Properties predicted by machine learning (not first-principles results):

Q: What does an ML model of a learned potential give for amorphous Si21S79 (at.%)?
A: The mass density (ρ) is 1.8 g/cm^3.

Q: What does an ML model of a learned potential give for amorphous (MgO)0.63(Sc2O3)0.233(Ta2O5)0.137?
A: The mass density (ρ) is 4.8 g/cm^3.

Q: What does an ML model of a learned potential give for amorphous Mg0.6Si0.4O1.16N0.16?
A: The mass density (ρ) is 2.8 g/cm^3.

Task: estimate the ML model of a learned potential result for amorphous As20Ga11Si69.
Answer: mass density (ρ) 4.0 g/cm^3

Q: What does an ML model of a learned potential give for amorphous Ge43Sb9Te9Se39 (at.%)?
A: The mass density (ρ) is 4.9 g/cm^3.

Q: What does an ML model of a learned potential give for amorphous Ge39As25S33Si3?
A: The mass density (ρ) is 3.9 g/cm^3.

Q: What does an ML model of a learned potential give for amorphous Te93Ta7 oxynitride with 36% N?
A: The mass density (ρ) is 4.9 g/cm^3.

Q: What does an ML model of a learned potential give for amorphous Ge47Sb24Te20Se9 (at.%)?
A: The mass density (ρ) is 5.4 g/cm^3.

Task: estimate the ML model of a learned potential result for amorphous Si0.39Y0.39Al0.22O1.23N0.31.
Answer: mass density (ρ) 3.8 g/cm^3

Q: What does an ML model of a learned potential give for amorphous As12Te88?
A: The mass density (ρ) is 5.8 g/cm^3.

Q: What does an ML model of a learned potential give for amorphous Si65Y21Ta14 oxynitride with 16% N?
A: The mass density (ρ) is 3.8 g/cm^3.

Q: What does an ML model of a learned potential give for amorphous Ge11As12Se77 (at.%)?
A: The mass density (ρ) is 4.1 g/cm^3.

Q: What does an ML model of a learned potential give for amorphous Si12Sb52Se29S7 (at.%)?
A: The mass density (ρ) is 4.9 g/cm^3.

Task: estimate the ML model of a learned potential result for amorphous (Al2O3)0.536(La2O3)0.25(SiO2)0.214.
Answer: mass density (ρ) 4.0 g/cm^3

Task: estimate the ML model of a learned potential result for amorphous Si73La27 oxynitride with 18% N.
Answer: mass density (ρ) 3.7 g/cm^3

Q: What does an ML model of a learned potential give for amorphous Si18Te82 (at.%)?
A: The mass density (ρ) is 5.0 g/cm^3.